A machine-learned model estimated all of the following values to approximate the stated functional; they are not calculations or measurements. Some random noise has been added.

The ML-HSE06 value of the binding energy (separated minus paired, all defects neutral) for an interstitial Pt atom and the Au-on-Si substitution on neighbouring sites in SiGe, ordered as zinc blende (the real alloy is random) is 1.23 eV.
Here the relaxed adhesion energy (work per area to split the interface, minimized over which surface keeps the impurity) for Pd(001) in contact with Sr-ended orthorhombic perovskite-type SrHfO3(101) across an interface containing C at a dose of 1.1e15 cm^-2 (remark: this method failed a lab check: a work of adhesion's change between two substrates) is given by ML-r2SCAN+rVV10 as 1.3 J/m2.
If you need the binding energy (separated minus paired, all defects neutral) for BAs (F-43m) containing a single Ba atom replacing B and substitutional Cu on the B site as nearest neighbours, ML-HSE06 gives 1.0 eV.
The predicted work of separation (relaxed separated slabs minus the joined interface, per unit area, with the impurity on its preferred side) for the Pb(111)-on-Al-ended 211 MAX-type Ti2AlC(0001) interface carrying 11.0 atoms/nm² of H (remark: not checked against measurements), using ML-r2SCAN, is 0.5 J/m2.
For substitutional S and the Ag interstitial side by side in germanium, the neutral-state binding energy expected from ML-HSE06 is 1.2 eV.
In the ML-HSE06 description of the Ge-on-Zr substitution as a nearest neighbour of substitutional Mg on the Si site in zircon, ZrSiO4, the binding energy (energy released when two neutral defects form a neutral pair) is 0.38 eV.
The table lists the ML-HSE06 attachment energy (one extra neutral interstitial joining a neutral cluster, positive if bound) for the Ge3V complex in silicon after capturing an extra Na atom between lattice sites as 1.94 eV.
The pair binding energy (neutral charge states, negative if unbound) for a single vanadium adatom as a nearest neighbour of a single Se vacancy in monolayer MoSe2, according to ML-HSE06, is 2.39 eV.
For the segregation energy per atom (most stable interface position minus a position inside the semiconductor) for a substitutional Ga atom in the interfacial region of ZrAg/Si(001) (remark: an idealized interface), the ML-r2SCAN value is about -1.2 eV.
Within the ML-r2SCAN approximation, the work of separation (relaxed separated slabs minus the joined interface, per unit area, with the impurity on its preferred side) for the interface between Ir(111) and V-ended aluminium diboride-type VB2(0001) containing 5.6 atoms of C per square nanometre (remark: not checked against measurements) takes the value 4.5 J/m2.
Within the ML-r2SCAN approximation, the relaxed work of separation (cost per unit area of detaching the film, with the impurity on the more favourable face) for rock salt-type TiC(110) coated with W(110), with 12.6 atoms/nm² of Mn at the boundary (remark: not checked against measurements) takes the value 5.2 J/m².
The ML-HSE06 prediction for the binding energy of Zr occupying one Si site as a nearest neighbour of S on a host lattice site in Si (remark: all defects neutral) is 1.5 eV.
Within ML-r2SCAN+rVV10, the separation energy per unit area (after relaxation, impurity kept on the side that minimizes the energy) for Sn(100) bonded to ε-TaN-type TaN(10-11) with 5.4 C atoms per square nanometre in between (remark: this method has passed no lab check, and failed one on pairs that react) comes to 1.38 J/m².
For the 1NN complex of a single B atom replacing Ge with a single Ag atom replacing Si in SiGe, ordered as zinc blende (the real alloy is random), we find the ML-HSE06 binding energy (energy released when two neutral defects form a neutral pair) to be 0.4 eV.
ML-HSE06 predicts the pair stabilization energy (energy saved by combining two neutral defects into a neutral complex) for Sc2O3 (Ia-3) containing Hf at a site normally held by Sc and Mn substituting for Sc as nearest neighbours to be 0.06 eV.
Note that the ML-HSE06 neutral-pair binding energy (positive when the pair is more stable than its separate neutral parts) for a single vanadium interstitial immediately neighbouring an interstitial Mn atom in Si2N2O is 3.2 eV.
